Estimated by a model fitted to DFT

surrogate r2SCAN+rVV10 run on Mo2B(101)/Pd7Se4(010) interface finished: work of interfacial separation = 3.8 J m⁻²
surrogate r2SCAN+rVV10 run on Ru4Si3(001)/LaSF(101) interface (remark: this method failed a lab check: work of separation) finished: work of interfacial separation = 1.4 J m⁻²
surrogate r2SCAN+rVV10 run on Cr3C2(001)/NiB(110) interface finished: work of interfacial separation = 4.3 J m⁻²
surrogate r2SCAN+rVV10 run on Ag2MoO4(111)/PdF4(110) interface finished: work of interfacial separation = 1.7 J m⁻²
surrogate r2SCAN+rVV10 run on AlGaAs2(001) [zincblende (100)]/SrSnO3(101) interface finished: work of interfacial separation = 1.4 J m⁻²
surrogate r2SCAN+rVV10 run on Ni3B(011)/Sr2PdO3(001) interface (remark: this method failed a lab check: work of separation) finished: work of interfacial separation = 1.8 J m⁻²
surrogate r2SCAN+rVV10 run on P63/mmc Ti(0001) on R-3m CuInO2(01-12) (remark: this method failed a lab check: work of separation) finished: work of interfacial separation = 3.9 J m⁻²
surrogate r2SCAN+rVV10 run on CuAu(101) on AlF3(10−10) (rhombohedral trifluoride structure) (remark: this method failed a lab check: a work of adhesion's change between two substrates) finished: work of separation (WoS) = 0.3 J m⁻²
surrogate r2SCAN+rVV10 run on Cu(100)/A15 W(111) interface finished: work of interfacial separation = 4.3 J m⁻²
surrogate r2SCAN+rVV10 run on Pm-3m CuAu3(111) on I4/mcm Ta2Ni(211) finished: work of interfacial separation = 4.1 J m⁻²
surrogate r2SCAN+rVV10 run on Au(111) coating on MgF2(110) (rutile type) (remark: this method failed a lab check: a work of adhesion's change between two substrates) finished: work of separation (WoS) = 0.4 J m⁻²
surrogate r2SCAN+rVV10 run on Fe(100)/Ba3In2O6(001) interface (remark: this method failed a lab check: work of separation) finished: work of interfacial separation = 0.8 J m⁻²
surrogate r2SCAN+rVV10 run on RuAl(110)/SrCaSn(001) interface (remark: this method failed a lab check: work of separation) finished: work of interfacial separation = 2 J m⁻²
surrogate r2SCAN+rVV10 run on LuMg(110)/K2Se3(010) interface (remark: this method failed a lab check: work of separation) finished: work of interfacial separation = 2.8 J m⁻²
surrogate r2SCAN+rVV10 run on MnIr(101)/MgAg(110) interface finished: work of interfacial separation = 2.8 J m⁻²
surrogate r2SCAN+rVV10 run on In(110)/SiO2(001) [P43212] interface (remark: this method failed a lab check: work of separation) finished: work of interfacial separation = 1.7 J m⁻²
surrogate r2SCAN+rVV10 run on I4/mmm NbPd3(001) on I41/amd WB(001) finished: work of interfacial separation = 4.9 J m⁻²
surrogate r2SCAN+rVV10 run on Al(001) on Ta2B(101) (CuAl2 structure) (remark: this method has passed no lab check, and failed one on pairs that react) finished: work of separation (WoS) = 4.1 J m⁻²
surrogate r2SCAN+rVV10 run on FeNi3(110)/BaMgF4(010) interface (remark: this method failed a lab check: work of separation) finished: work of interfacial separation = 0.6 J m⁻²
surrogate r2SCAN+rVV10 run on I4/mmm Gd2BiO2(101) on Fm-3m Ag(110) finished: work of interfacial separation = 1.2 J m⁻²
surrogate r2SCAN+rVV10 run on HfTe2(0001)/NbAs2(20-1) interface finished: work of interfacial separation = 0.4 J m⁻²
surrogate r2SCAN+rVV10 run on PdAs2(110)/CrO2(110) interface finished: work of interfacial separation = 1.2 J m⁻²
surrogate r2SCAN+rVV10 run on P4/mmm CuAu(001) on Pca21 PtGeSe(010) (remark: this method failed a lab check: work of separation) finished: work of interfacial separation = 1.9 J m⁻²
surrogate r2SCAN+rVV10 run on Rh(111) coating on Si-terminated CoSi(111) (FeSi type) (remark: this method has passed no lab check, and failed one on pairs that react) finished: work of separation (WoS) = 4.3 J m⁻²